Estimated by a model fitted to DFT

ML-predicted r²SCAN+rVV10 gives an orthorhombic Mo2C(101)/wurtz-stannite Cu2ZnSiS4(010) stack (remark: this method failed a lab check: work of separation) a W_sep of 2 J/m2.
ML-predicted r²SCAN+rVV10 predicts that P63/mmc Nd(0001) on P-6m2 ZrTe(11-20) has a W_sep of 2.11 J/m2.
ML-predicted r²SCAN+rVV10 gives a cubic Fe(110)/hexagonal NbB2(11-20) stack a W_sep of 4.52 J/m2.
ML-predicted r²SCAN+rVV10 predicts that a tetragonal AlInP2(001) [zincblende (100)]/tetragonal ZnGeAs2(100) stack has a W_sep of 2.37 J/m2.
ML-predicted r²SCAN+rVV10 gives a rock-salt HoAs(100)/monoclinic MoO2(10-1) stack a W_sep of 1.29 J/m2.
ML-predicted r²SCAN+rVV10 predicts that TiN(001)/Sn-ended Ti2SnC(0001) (211 MAX structure) (remark: this method has passed no lab check, and failed one on pairs that react) has a W_sep of 1.52 J/m2.
ML-predicted r²SCAN+rVV10 gives P63/mmc Ti2GaN(0001) on P63/m LaBr3(10-10) (remark: this method failed a lab check: work of separation) a W_sep of 0.91 J/m2.
ML-predicted r²SCAN+rVV10 gives a trigonal HfTe2(0001)/cubic SrF2(110) stack (remark: this method failed a lab check: work of separation) a W_sep of 0.25 J/m2.
ML-predicted r²SCAN+rVV10 gives a fcc Ac(111)/TiO2(101) (I4_1/amd) stack (remark: this method failed a lab check: work of separation) a W_sep of 2.14 J/m2.
ML-predicted r²SCAN+rVV10 gives a cubic Fe(110)/orthorhombic RuB2(100) stack a W_sep of 4.19 J/m2.
ML-predicted r²SCAN+rVV10 gives CoAl(110) on YB2(10−11) (aluminium diboride structure) (remark: this method has passed no lab check, and failed one on pairs that react) a W_sep of 3.03 J/m2.
ML-predicted r²SCAN+rVV10 predicts that a cubic ZrRh3(111)/monoclinic NiPS3(001) stack (remark: this method failed a lab check: work of separation) has a W_sep of 1.82 J/m2.
ML-predicted r²SCAN+rVV10 predicts that a tetragonal WSi2(101)/hexagonal ZnO(0001)A stack (remark: this method failed a lab check: work of separation) has a W_sep of 2.23 J/m2.
ML-predicted r²SCAN+rVV10 gives P4/mmm CoPt(001) on R-3m KLaO2(10-14) (remark: this method failed a lab check: work of separation) a W_sep of 0.93 J/m2.
ML-predicted r²SCAN+rVV10 predicts that a tetragonal CoPt(101)/cubic GaAs(111)A stack (remark: this method failed a lab check: work of separation) has a W_sep of 1.93 J/m2.
ML-predicted r²SCAN+rVV10 gives a hexagonal PdTe(10-10)/tetragonal Mo5Si3(110) stack a W_sep of 2.71 J/m2.
ML-predicted r²SCAN+rVV10 gives an α-BaCu2S2(101)/InSe(0001) (P-6m2) stack a W_sep of 0.27 J/m2.
ML-predicted r²SCAN+rVV10 predicts that a bcc Na(110)/tetragonal NiF2(100) stack (remark: this method failed a lab check: work of separation) has a W_sep of 0.64 J/m2.
ML-predicted r²SCAN+rVV10 predicts that a TaN(11-20) (P-62m)/Mn5Si3-type Y5Si3(10-10) stack has a W_sep of 3.11 J/m2.
ML-predicted r²SCAN+rVV10 predicts that a hexagonal Pt2Ge(10-10)/trigonal TiS2(0001) stack (remark: this method failed a lab check: work of separation) has a W_sep of 1.04 J/m2.
ML-predicted r²SCAN+rVV10 predicts that Im-3m V(100) on Pa-3 CuS2(110) has a W_sep of 5.29 J/m2.
ML-predicted r²SCAN+rVV10 predicts that P213 PdGa(110) on P42/mnm SnO2(110) (remark: this method failed a lab check: work of separation) has a W_sep of 1.58 J/m2.
ML-predicted r²SCAN+rVV10 predicts that a hexagonal NdGa2(0001)/tetragonal BaNb4O6(001) stack has a W_sep of 2.16 J/m2.
ML-predicted r²SCAN+rVV10 gives In(101) on MoSi2(110) (molybdenum disilicide structure) (remark: this method has passed no lab check, and failed one on pairs that react) a W_sep of 1.64 J/m2.
ML-predicted r²SCAN+rVV10 gives a B2 TiTc(111)/hexagonal FeSn(10-10) stack a W_sep of 3.38 J/m2.
ML-predicted r²SCAN+rVV10 gives a cubic BaMoO3(110)/tetragonal SrHBr(001) stack (remark: this method failed a lab check: work of separation) a W_sep of 0.79 J/m2.
ML-predicted r²SCAN+rVV10 gives a TiSi2(001) (Cmcm)/AlB2-type YbSi2(11-21) stack a W_sep of 2.12 J/m2.
ML-predicted r²SCAN+rVV10 predicts that a tetragonal Na2HgO2(001)/hexagonal BN(0001) stack has a W_sep of 0.31 J/m2.
ML-predicted r²SCAN+rVV10 gives P21/c Pt5Se4(001) on Fm-3m Pt(100) a W_sep of 2.45 J/m2.
ML-predicted r²SCAN+rVV10 predicts that Fm-3m Ag(111) on I4/mcm Ta2Ni(110) has a W_sep of 3.4 J/m2.
ML-predicted r²SCAN+rVV10 predicts that a bcc Li(111)/trigonal MgI2(0001) stack (remark: this method failed a lab check: work of separation) has a W_sep of 0.24 J/m2.
ML-predicted r²SCAN+rVV10 predicts that a cubic Mo3Ge(100)/β-PbF2(111) stack (remark: this method failed a lab check: work of separation) has a W_sep of 1.31 J/m2.